ML-DD-r2SCANH with spin-orbit coupling gives BrI (space group #164) a predicted band gap of 2.42 eV.
ML-QSGW gives Cd5Te4S (space group R3m) a predicted band gap of 1.66 eV.
ML-GW (G₀W₀@r2SCAN) gives MoF2(HPF4)·H2F (space group P21/m) a predicted band gap of 7.00 eV.
ML-HSE06 gives BaGaAsF (space group #129) a predicted band gap of 0.00 eV.
ML-HSE06 gives Li2Ca2GaAlN4 (space group #4) a predicted band gap of 3.92 eV.
ML-HSE06 predicts that V3Fe3Co7W21 (space group #99) has a predicted band gap of 0.00 eV.
ML-HSE06 predicts that Ba2PtRhS6 (space group #12) has a predicted band gap of 0.05 eV.
ML-GW (G₀W₀@r2SCAN) predicts that MgInAlO4 (space group #63) has a predicted band gap of 4.80 eV.
ML-HSE06 gives Be2ZnCdTe4 (space group P21/c) a predicted band gap of 2.64 eV.
ML-HSE06 gives Cs2SiSb2 (space group Ibam) a predicted band gap of 1.20 eV.
ML-HSE06 predicts that Rb2In2ZrTe6 (space group #12) has a predicted band gap of 1.01 eV.
ML-HSE06 predicts that Ra3SeS2 (space group #164) has a predicted band gap of 3.07 eV.
ML-HSE06 predicts that Sr2MgPd3Ho4 (space group #13) (remark: 4f levels left out) has a predicted band gap of 0.00 eV.
ML-HSE06 predicts that YZrTe3 (space group C2/m) has a predicted band gap of 0.00 eV.
ML-HSE06 predicts that Cs2Cu2Ti2Se6 (space group C2/m) has a predicted band gap of 1.17 eV.
ML-HSE06 gives CaZr2Ni2Pt4 (space group #140) a predicted band gap of 0.00 eV.
ML-HSE06 predicts that Y3AlN4 (space group #121) has a predicted band gap of 2.27 eV.
ML-HSE06 predicts that Rb4Ca3ReHgCl15 (space group Im-3m) has a predicted band gap of 1.71 eV.
ML-HSE06 gives Rb3TlV2O8 (space group #164) a predicted band gap of 4.20 eV.
ML-HSE06 gives K3HI2Cl2 (space group P-1) a predicted band gap of 5.12 eV.
ML-HSE06 predicts that Rh2PdInB (space group #123) has a predicted band gap of 0.00 eV.
ML-HSE06+D3 gives NF3·HF (space group #2) a predicted band gap of 9.14 eV.
ML-HSE06 gives SbRu3O6 (space group #198) a predicted band gap of 0.71 eV.
ML-HSE06 gives RbK3(SO3)2 (space group #147) a predicted band gap of 6.21 eV.